Surrogate-model predictions

Calculations on a R-3m RbHoSe2 (11-20)/Pm-3m KZnF3 (100) junction with ML-estimated r²SCAN+rVV10 yield a work of separation per unit area of 0.89 J m-2.
With ML-estimated r²SCAN+rVV10, we obtain for Ni (001)/Pd2Si (11−21) (Fe2P structure) (remark: this method has passed no lab check, and failed one on pairs that react) an interface separation energy of 4.03 J m-2.
With ML-estimated r²SCAN+rVV10, we obtain for an I-42d MgGeP2 (110)/Cmc2_1 Bi2SiO5 (110) junction a work of separation per unit area of 1.44 J m-2.
With ML-estimated r²SCAN+rVV10, we obtain for a P-3m1 Co2AlSi2 (0001)/F-43m GaP (111)B junction (remark: this method failed a lab check: work of separation) a work of separation per unit area of 1.87 J m-2.